According to ML-r2SCAN+rVV10, amorphous Si61B26Ca13 oxynitride with 8% N (remark: a learned potential made the glass) has a Young's modulus E of 62 GPa.
According to ML-r2SCAN+rVV10, amorphous (HfO2)0.83(Ta2O5)0.094(Nb2O5)0.076 (remark: a learned potential made the glass) has a Young's modulus E of 132 GPa.
According to ML-r2SCAN+rVV10, amorphous AlN (remark: a learned potential made the glass) has a Young's modulus E of 233 GPa.
At the ML-r2SCAN+rVV10 level, amorphous (Ta2O5)0.709(ZrO2)0.291 (remark: a learned potential made the glass) shows a Young's modulus E of 97 GPa.